Note: every value here is a machine-learned estimate of the named method's result; none was calculated or measured. Some random noise has been added.

We consider Fe(110) on Sn-ended Zr2SnC(0001) (211 MAX structure) with 0.46 ML of S where the two meet (remark: this method has passed no lab check, and failed one on pairs that react), for which the ML-r2SCAN+rVV10 work of separation after relaxation is 0.3 J/m².
For the TiN(001)/fluorite-type CaF2(110) interface after the addition of 8.4e14 atoms/cm² of Cl (remark: not checked against measurements), ML-r2SCAN gives the relaxed interfacial work of separation as about 0.4 J/m2.
Based on ML-r2SCAN, the relaxed separation work (lower of the values for leaving the impurity on the film or on the substrate) for a layer of Cu(001) on a substrate of rock salt-type NbC(110) with 9.7e14 atoms/cm² of B sandwiched between them (remark: not checked against measurements) is estimated at about 2.5 J/m2.
Q: What is the ML-r2SCAN work of separation (relaxed, with the impurity staying on whichever surface gives the lower energy) for an interface holding 1.4e15 atoms/cm² of O between Mg(0001) and TiC(001) (rock salt structure) (remark: not checked against measurements)? A: about 0.1 J/m².
Note on B-ended Mo2B(001) (CuAl2 structure) coated with W(110), with 8.2 atoms/nm² of H at the boundary (remark: this method has passed no lab check, and failed one on pairs that react): film-substrate work of separation (including relaxation, with the impurity remaining on the surface where it is more stable) with ML-r2SCAN+rVV10 is 3.81 J/m².
System: the Nb(110)/Ru-ended RuSi(111) (caesium chloride structure) interface with Mg at a coverage of 1.07 ML (remark: this method has passed no lab check, and failed one on pairs that react); functional: ML-r2SCAN+rVV10; separation energy per unit area (after relaxation, impurity kept on the side that minimizes the energy): 2.55 J/m2.
If you need the relaxed separation work for TiN(001) (rock salt structure) covered first with O at a coverage of 0.44 ML and then with Mg(0001) (remark: not checked against measurements), ML-r2SCAN gives 1.1 J/m².
